Q: What does ML-DFT (r2SCAN) give for magnesium silicon phosphide (1 1 0) (I-42d, tetragonal)?
A: The *CO adsorption energy ΔE from r2SCAN is -0.65 eV.

Q: What does ML-r²SCAN+rVV10 give for amorphous 75.6SiO2–12.8La2O3–8.1MgO–3.5K2O (mol%) (remark: a learned potential made the glass)?
A: The E is 66 GPa.

Q: What does ML-r²SCAN+rVV10 give for CrB-structured TaB(111) with a Rh(111) overlayer (remark: this method failed a lab check)?
A: The ideal work of separation is 5.32 J/m².

Task: estimate the ML-r²SCAN+rVV10 result for the (210) surface of NiSn2Te3 (P2221).
Answer: vacuum work function 4.66 eV

Task: estimate the ML-DFT (r2SCAN) result for YMg4Zn2 (P-3m1).
Answer: unscreened plasma frequency 4.66 eV

Task: estimate the ML-r²SCAN+rVV10 result for ruthenium diboride-structured RuB2(110) with a Pd(001) overlayer (remark: this method failed a lab check).
Answer: ideal work of separation 4.21 J/m²

Q: What does ML-DFT (r2SCAN) give for AgYS2 (P2_1/m, monoclinic) (remark: without LO-TO splitting)?
A: The highest optical phonon frequency at Γ is 334 cm⁻¹.

Task: estimate the ML-r²SCAN with HSE06 band edges result for a Tb-on-Sr substitution (TbSr) in strontium orthogermanate (P2_1/c, monoclinic) (in the growth that favours it most) (remark: further charges may be stable).
Answer: defect formation energy E^f for a mid-gap Fermi level -0.26 eV

Task: estimate the ML-DFT (r2SCAN) result for Sr2InSn (Amm2, orthorhombic).
Answer: G 23.9 GPa

Task: estimate the ML-hybrid DFT (HSE06) result for NaLuO2 (0001) (R-3m, rhombohedral) (from the bulk band edges).
Answer: ionization energy 3.00 eV

Q: What does an ML model of the study of adsorption in HSE06 (starting from r²SCAN's structures) give for the (101) surface of ScMg (P4/mmm)?
A: The HSE06 adsorption energy of O is -3.42 eV.

Task: estimate the ML-r²SCAN+rVV10 result for CsPuH2Cl8 (1 0 -1) (P-1, triclinic).
Answer: γ_surf 0.16 J/m²

Task: estimate the ML-r²SCAN+rVV10 with HSE06 band edges result for PbZrO3(100) (Pbam)/Ge(100) (Fd-3m).
Answer: valence band step from the substrate to the film -1.74 eV

Q: What does ML-DFT (r2SCAN) give for the ZnSe(001)/Ta2B interface?
A: The specific interfacial energy is 1.29 J/m².

Task: estimate the ML-r²SCAN+rVV10 result for AgPdSe2 (R-3m, rhombohedral).
Answer: bulk elastic modulus 94 GPa

Q: What does ML-DFT (r2SCAN) give for NiRu2Zn8 (Immm, orthorhombic)?
A: The unscreened plasma frequency is 3.87 eV.

Q: What does ML-r²SCAN with HSE06's shift give for amorphous 54.3SiO2–23.5Al2O3–14.8ZrO2–7.4TiO2 (mol%) (remark: a learned potential made the glass; this method failed a lab check)?
A: The estimated Tauc optical gap is 4.71 eV.

Task: estimate the ML-DFT (r2SCAN) result for Tb7MnNb14Al28Zn (P-6m2).
Answer: mean linear CTE at 300 K 9.1 ppm/°C

Task: estimate the ML-DFT (r2SCAN) result for amorphous Ti65Ca29Zr6 (remark: a learned potential made the glass).
Answer: mass per unit volume 3.25 g/cm³

Task: estimate the ML model of the study of adsorption in HSE06+D4 (starting from r²SCAN's structures) result for Mg4Ta6Mo6InPtC9 (2 0 -1) (C2/m, monoclinic).
Answer: energy of adsorption of OH from the D4-corrected HSE06 hybrid functional -1.46 eV

Q: What does ML-HSE06 on a learned potential's paths give for Zn migration by the interstitial mechanism in Zn8Se7S (F-43m) (charge: 2, path: the easiest)?
A: The diffusion energy barrier is 0.67 eV.

Task: estimate the ML-DFT (r2SCAN) result for the ZnS(001)/Fe interface.
Answer: specific interfacial energy 3.34 J/m²

Q: What does ML-r²SCAN+rVV10 give for Ca2Al2O5(110) (Ima2) with a Tb(10-10) (P6_3/mmc) overlayer (remark: this method failed a lab check)?
A: The ideal work of separation is 1.85 J/m².

Q: What does ML-DFT (r2SCAN) give for RuIn3 (P4_2/mnm, tetragonal)?
A: The static relative permittivity is 36.1.

Task: estimate the ML-DFT (r2SCAN) result for the diamond(001)/LaCo5 interface.
Answer: specific interfacial energy 3.46 J/m²

Q: What does ML-r²SCAN+D4 give for Sr3MnH4Cl12 (I4/mmm, tetragonal) (remark: without LO-TO splitting)?
A: The highest optical phonon frequency at Γ is 2381 cm⁻¹.

Q: What does ML-DFT (r2SCAN) give for PtAg4 (R-3m, rhombohedral)?
A: The ΔEf is -0.01 eV/atom.

Q: What does ML-DFT (r2SCAN) give for a dilute Th solute in Rh (Fm-3m)?
A: The solution energy relative to the elemental solute is -1.15 eV.

Q: What does ML-r²SCAN with hybrid band edges give for amorphous Ti0.7Zr0.3O2 on Si (remark: a learned potential made the glass; this method failed a lab check)?
A: The electron injection barrier is 0.25 eV.

Task: estimate the ML-r²SCAN+rVV10 result for amorphous 94.2Al2O3–5.8SiO2 (mol%) (remark: a learned potential made the glass).
Answer: E 162 GPa

Q: What does ML-DFT (r2SCAN) give for GeRu2O (Cmc2_1, orthorhombic)?
A: The ΔEf is -0.46 eV/atom.

Q: What does ML-r²SCAN+U give for the (021) surface of BiPO4 (C2221)?
A: The ionization energy is 7.18 eV.